# Neural-network predictions for possibly hypothetical materials

crystal; space group; functional; remark; result
amorphous Si35Se57S8; -; ML-r2SCAN; a learned potential made the glass; static relative permittivity 5.73
Ce (111)/Co-terminated CoSi (111); -; ML-r2SCAN+rVV10; this method failed a lab check; ideal work of separation (W_sep) 3.60 J m-2
SrLi4Be3N4; P1; ML-HSE06 with spin-orbit coupling; -; predicted E_gap 3.46 eV
HfAg2Zn9; P-6m2; ML-r2SCAN; -; plasma energy ħω_p 4.76 eV
Mo3B2 (100) [P4/mbm]/BaTe (100) [Fm-3m] interface; -; ML-r2SCAN+rVV10; this method failed a lab check; separation work 1.50 J m-2
Cs2VMo7S16; P1; ML-r2SCAN; -; B0 28.5 GPa
Zr9GeTe15; P3m1; ML-r2SCAN; -; enthalpy of formation -0.97 eV atom⁻¹
a-Lu2O3-P2O5-HfO2 (molar ratio 40.8:25.8:33.3); -; ML-r2SCAN; a learned potential made the glass; static relative permittivity 11.3